Machine-learning estimates, not calculations

According to surrogate r2SCAN+rVV10, the Zr2InN(0001) (P6_3/mmc)/CdF2(111) (Fm-3m) interface (remark: this method failed a lab check: work of separation) has an ideal work of separation (W_sep) of 2.61 J m-2.
According to surrogate r2SCAN+rVV10, the Fe2B(001) (I4/mcm)/ZrO2(001) (P4_2/nmc) interface (remark: this method failed a lab check: work of separation) has an ideal work of separation (W_sep) of 2.05 J m-2.
At the surrogate r2SCAN+rVV10 level, the Co2MnSn(111) (Fm-3m)/WN(0001) (P-6m2) interface shows an ideal work of separation (W_sep) of 5.77 J m-2.
At the surrogate r2SCAN+rVV10 level, the Pt(100) (Fm-3m)/Ba2PdF6(100) (Cmce) interface (remark: this method failed a lab check: work of separation) shows an ideal work of separation (W_sep) of 0.8 J m-2.
At the surrogate r2SCAN+rVV10 level, the MgTe(11-20) (P6_3mc)/KrF2(101) (I4/mmm) interface shows an ideal work of separation (W_sep) of 3.71 J m-2.
According to surrogate r2SCAN+rVV10, Pm-3m ScAl3(111) on I4/mmm Pt2Si(112) has an ideal work of separation (W_sep) of 3.06 J m-2.
According to surrogate r2SCAN+rVV10, the TaN(100) (Fm-3m)/RuO2(100) (P4_2/mnm) interface has an ideal work of separation (W_sep) of 3.96 J m-2.
According to surrogate r2SCAN+rVV10, the Sm(0001) (P6_3/mmc)/ZrS3(001) (P2_1/m) interface (remark: this method failed a lab check: work of separation) has an ideal work of separation (W_sep) of 2.57 J m-2.
According to surrogate r2SCAN+rVV10, Zr(0001)/V2C(110) (remark: this method has passed no lab check, and failed one on pairs that react) has a separation work of 4.31 J m-2.
According to surrogate r2SCAN+rVV10, the Cu3Al(100) (Pmmn)/FeNi3(111) (Pm-3m) interface has an ideal work of separation (W_sep) of 4.34 J m-2.
According to surrogate r2SCAN+rVV10, the C(111) (Fd-3m)/YPtSb(110) (F-43m) interface has an ideal work of separation (W_sep) of 3.32 J m-2.
At the surrogate r2SCAN+rVV10 level, Fm-3m TaC(100) on P63/mmc AuSn(0001) shows an ideal work of separation (W_sep) of 1.64 J m-2.
At the surrogate r2SCAN+rVV10 level, NiAl(110) on TiAl-ended Ti3AlC(001) (antiperovskite structure) (remark: this method has passed no lab check, and failed one on pairs that react) shows a separation work of 3.03 J m-2.
According to surrogate r2SCAN+rVV10, the Cu3VSe4(100) (P-43m)/NaH(100) (Fm-3m) interface has an ideal work of separation (W_sep) of 0.81 J m-2.
At the surrogate r2SCAN+rVV10 level, P42/mnm MoO2(100) on Fm-3m Li2Se(111) (remark: this method failed a lab check: work of separation) shows an ideal work of separation (W_sep) of 0.51 J m-2.
At the surrogate r2SCAN+rVV10 level, Pt(111)/Mo-terminated Mo3Si(110) (remark: this method has passed no lab check, and failed one on pairs that react) shows a separation work of 5.02 J m-2.
At the surrogate r2SCAN+rVV10 level, the SiO2(001) (I-42d)/ThO2(111) (Fm-3m) interface shows an ideal work of separation (W_sep) of 2.26 J m-2.
According to surrogate r2SCAN+rVV10, the La(100) (Fm-3m)/Al(111) (Fm-3m) interface has an ideal work of separation (W_sep) of 2.12 J m-2.
According to surrogate r2SCAN+rVV10, the CrB(021) (Cmcm)/SnS(100) (Pnma) interface (remark: this method failed a lab check: work of separation) has an ideal work of separation (W_sep) of 2.55 J m-2.
At the surrogate r2SCAN+rVV10 level, the Ti3InN(111) (Pm-3m)/GeTe(100) (Fm-3m) interface (remark: this method failed a lab check: work of separation) shows an ideal work of separation (W_sep) of 2.26 J m-2.
According to surrogate r2SCAN+rVV10, the RbLaO2(10-14) (R-3m)/BiOF(001) (P4/nmm) interface has an ideal work of separation (W_sep) of 0.75 J m-2.
At the surrogate r2SCAN+rVV10 level, Pm-3m NdB6(111) on P6/mmm FeSn(0001) shows an ideal work of separation (W_sep) of 2.53 J m-2.
At the surrogate r2SCAN+rVV10 level, the RbDyO2(10-14) (R-3m)/NaErS2(0001) (R-3m) interface shows an ideal work of separation (W_sep) of 0.7 J m-2.
According to surrogate r2SCAN+rVV10, the Ag(111) (Fm-3m)/CoGa(111) (Pm-3m) interface has an ideal work of separation (W_sep) of 2.51 J m-2.